Machine-learning estimates, not calculations

rhombohedral Pd<sub>20</sub>Te<sub>7</sub>(01-12)/PbFCl-type LaSF(101) junction by ML-r2SCAN+rVV10 (remark: this method failed a lab check: work of separation) => work per unit area to separate the interface into two free surfaces 1.1 J/m²
fcc Cu(100)/hexagonal Mg(10-11) junction by ML-r2SCAN+rVV10 => work per unit area to separate the interface into two free surfaces 2.4 J/m²
Ibam V6Si5(110) on Pnma K2SO4(001) by ML-r2SCAN+rVV10 (remark: this method failed a lab check: work of separation) => work per unit area to separate the interface into two free surfaces 0.2 J/m²
film of Ag(001) on N-terminated MoN(11−20) (δ-MoN structure) by ML-r2SCAN+rVV10 (remark: this method has passed no lab check, and failed one on pairs that react) => reversible work per unit area to separate the interface into two free surfaces 1.1 J/m²
cubic MgPd(110)/cubic LaPt<sub>2</sub>(100) junction by ML-r2SCAN+rVV10 => work per unit area to separate the interface into two free surfaces 2.4 J/m²
trigonal Sm<sub>2</sub>O<sub>2</sub>Se(01-11)/orthorhombic SrCO<sub>3</sub>(001) junction by ML-r2SCAN+rVV10 => work per unit area to separate the interface into two free surfaces 0.6 J/m²
I4/mmm Pt2Si(100) on R-3m Bi(01-15) by ML-r2SCAN+rVV10 => work per unit area to separate the interface into two free surfaces 1.4 J/m²
film of Rh(111) on RuB<sub>2</sub>(110) (ruthenium diboride structure) by ML-r2SCAN+rVV10 (remark: this method has passed no lab check, and failed one on pairs that react) => reversible work per unit area to separate the interface into two free surfaces 4.5 J/m²
film of Ce(111) on NaCl(001) (rock salt structure) by ML-r2SCAN+rVV10 (remark: this method failed a lab check: a work of adhesion's change between two substrates) => reversible work per unit area to separate the interface into two free surfaces 0.5 J/m²
orthorhombic SrNbO<sub>3</sub>(100)/cubic ScAl<sub>3</sub>(110) junction by ML-r2SCAN+rVV10 => work per unit area to separate the interface into two free surfaces 2.1 J/m²
tetragonal Bi<sub>2</sub>O<sub>2</sub>Te(101)/tetragonal Bi<sub>2</sub>O<sub>2</sub>Se(101) junction by ML-r2SCAN+rVV10 => work per unit area to separate the interface into two free surfaces 1.3 J/m²
film of Zn(0001) on Ca-terminated CaZrO<sub>3</sub>(010) (orthorhombic perovskite structure) by ML-r2SCAN+rVV10 (remark: this method failed a lab check: a work of adhesion's change between two substrates) => reversible work per unit area to separate the interface into two free surfaces 0.9 J/m²
film of Sb(0001) on MgF<sub>2</sub>(100) (rutile structure) by ML-r2SCAN+rVV10 (remark: this method failed a lab check: a work of adhesion's change between two substrates) => reversible work per unit area to separate the interface into two free surfaces 0.2 J/m²
Fm-3m ThN(111) on Fm-3m TaC(100) by ML-r2SCAN+rVV10 => work per unit area to separate the interface into two free surfaces 2.8 J/m²
Im-3m Mo(110) on R-3m TlBiS2(10-14) by ML-r2SCAN+rVV10 (remark: this method failed a lab check: work of separation) => work per unit area to separate the interface into two free surfaces 2.8 J/m²
hexagonal Sc<sub>5</sub>Si<sub>3</sub>(10-10)/cubic KMgF<sub>3</sub>(110) junction by ML-r2SCAN+rVV10 (remark: this method failed a lab check: work of separation) => work per unit area to separate the interface into two free surfaces 1.3 J/m²